{"compound": "Sr0.5Ca0.5ZrO3/Ba0.5Sr0.5Hf0.25Ti0.75O3 on LaYO3(001)", "method": "an ML model of a dielectric-dependent hybrid with spin–orbit coupling", "remark": "this method failed a lab check", "electron barrier from the first layer into the second [eV]": -1.86}
{"compound": "KTaO3/Ba0.5Pb0.5Zr0.5Ge0.5O3 heterostructure on KTaO3(001)", "method": "an ML model of a dielectric-dependent hybrid with spin–orbit coupling", "remark": "this method failed a lab check", "electron barrier from the first layer into the second [eV]": 1.29}
{"compound": "Ba0.5Ca0.5HfO3/CaHf0.25Sn0.75O3 heterostructure on BaTiO3(001)", "method": "an ML model of a dielectric-dependent hybrid with spin–orbit coupling", "remark": "this method failed a lab check", "electron barrier from the first layer into the second [eV]": -0.67}
{"compound": "PbTiO3/BaSnO3 heterostructure on SrTiO3(001)", "method": "an ML model of a dielectric-dependent hybrid with spin–orbit coupling", "remark": "this method failed a lab check", "electron barrier from the first layer into the second [eV]": -0.38}
{"compound": "Ca0.5Pb0.5Zr0.5Hf0.5O3/SrTiO3 heterostructure on KTaO3(001)", "method": "an ML model of a dielectric-dependent hybrid with spin–orbit coupling", "remark": "this method failed a lab check", "electron barrier from the first layer into the second [eV]": -1.86}
{"compound": "β-(In0.125Ga0.875)2O3/β-(Al0.75Ga0.25)2O3 heterostructure on β-Al0.5In0.25Ga1.25O3(010)", "method": "an ML model of a dielectric-dependent hybrid with spin–orbit coupling", "remark": "this method failed a lab check", "electron barrier from the first layer into the second [eV]": 1.66}
{"compound": "LaAl0.25In0.75O3/La0.5Bi0.5Al0.25Lu0.75O3 heterostructure on SrTiO3(001)", "method": "an ML model of a dielectric-dependent hybrid with spin–orbit coupling", "remark": "this method failed a lab check", "electron barrier from the first layer into the second [eV]": -1.01}
{"compound": "AgNbO3/Ba0.5Sr0.5ZrO3 heterostructure on Ba0.5Sr0.5Zr0.75Sn0.25O3(001)", "method": "an ML model of a dielectric-dependent hybrid with spin–orbit coupling", "remark": "this method failed a lab check", "electron barrier from the first layer into the second [eV]": 2.22}